Compound  Symmetry  Method  Plasma frequency [eV]
Ge$_2$Pd$_9$Rh  P4/mmm  ML-r²SCAN  2.92